Approximate values: calculated results with some random noise added.

Approximate HSE06 binding energy (positive if bound) for (F_O-Y_Ge)²⁺ formed from F_O⁺ + Y_Ge⁺ for a nearest-neighbor F_O–Y_Ge pair in α-quartz germanium oxide (#152) (remark: the host may rearrange around F_O–Y_Ge(+2); Y_Ge can rearrange into a lower defect; the host may rearrange around Y_Ge(+1)): about 1.1 eV.
Density functional theory with approximate PBE0 puts the binding energy (positive if bound) for (Be_Ga-Li_Ga)³⁻ formed from Be_Ga⁻ + Li_Ga²⁻ for a nearest-neighbor Be_Ga–Li_Ga pair in monoclinic gallia at -0.9 eV.
The approximate HSE06 value of the binding energy (positive if bound) for Fermi level at the host's own trapped hole's level for a nearest-neighbor F_O–H_i pair in tetragonal strontium titanium oxide (remark: sensitive to the host's soft mode; the perfect host can distort, which the reference lacks) is about -0.26 eV.
Result for a nearest-neighbor Cl_S–N_S pair in 2H-molybdenum(IV) sulfide, approximate r²SCAN level, binding energy (positive if bound) for (Cl_S-N_S)⁰ formed from Cl_S⁺ + N_S⁻: about 0.68 eV.
According to approximate HSE06, the binding energy (positive if bound) for (V_Zr-H_i)⁰ formed from V_Zr⁻ + H_i⁺ for a nearest-neighbor V_Zr–H_i pair in monoclinic zirconium oxide (remark: the host may rearrange around v_Zr–H_i(0); the host may rearrange around v_Zr(-1); v_Zr can rearrange into a lower defect) equals 1.73 eV.
The approximate r²SCAN prediction for the binding energy (positive if bound) for (Cd_In-V_P)²⁺ formed from Cd_In⁻ + V_P³⁺ of a nearest-neighbor Cd_In–V_P pair in indium(III) phosphide is 1.01 eV.
Based on approximate HSE06, the binding energy (positive if bound) for p-type limit, E_F = E_v for a nearest-neighbor C_N–V_Al pair in aluminum nitride (remark: C_N–v_Al(+5) can rearrange into a lower defect; C_N–v_Al(+5) may not be converged; C_N–v_Al can rearrange into a lower defect; C_N(+5) may not be converged; v_Al can rearrange into a lower defect) is estimated at about 6.81 eV.
For the binding energy (positive if bound) for (Mg_C-H_i)⁰ formed from Mg_C⁰ + H_i⁰ for a nearest-neighbor Mg_C–H_i pair in cubic carbon (#227), the approximate HSE06 value is about 3.3 eV.
In this work, the binding energy (positive if bound) for (Zn_Si-Si_i)⁰ formed from Zn_Si²⁻ + Si_i²⁺ for a nearest-neighbor Zn_Si–Si_i pair in silicon (remark: Zn_Si–Si_i(0) has rearranged away from the named sites) at the approximate HSE06 level is about 3.74 eV.
Question: For a nearest-neighbor As_Te–V_Cd pair in cadmium telluride (remark: the host may rearrange around As_Te–v_Cd(-1); As_Te–v_Cd can rearrange into a lower defect), what is the binding energy (positive if bound) for E_F = E_v + E_g/2 in approximate HSE06? Answer: -0.8 eV.
Approximate PBE0 | a nearest-neighbor Sn_Si–F_i pair in quartz (silicon dioxide) (#154) (remark: Sn_Si–F_i(+1) can rearrange into a lower defect; Sn_Si–F_i can rearrange into a lower defect; the host may rearrange around Sn_Si–F_i(+1); F_i(+1) can rearrange into a lower defect; F_i can rearrange into a lower defect) | binding energy (positive if bound) for (Sn_Si-F_i)⁺ formed from Sn_Si⁰ + F_i⁺ | 0.37 eV
If approximate r²SCAN is used for a nearest-neighbor Mg_In–V_In pair in bixbyite indium sesquioxide (remark: the host may rearrange around Mg_In–v_In(+1); the host may rearrange around v_In(+1)), the resulting binding energy (positive if bound) for (Mg_In-V_In)⁺ formed from Mg_In⁰ + V_In⁺ is about 0.79 eV.
Within approximate PBE0, the binding energy (positive if bound) for (Si_Al-V_Al)²⁻ formed from Si_Al⁺ + V_Al³⁻ for Si on Al's site next to a vacancy of Al in alpha-Al2O3 (R-3c) (remark: Si_Al–v_Al can rearrange into a lower defect; v_Al can rearrange into a lower defect) comes to about 1.68 eV.
The approximate HSE06 result for the binding energy (positive if bound) for p-type limit, E_F = E_v of a nearest-neighbor As_N–Sn_Ga pair in gallium(III) nitride is about -0.53 eV.
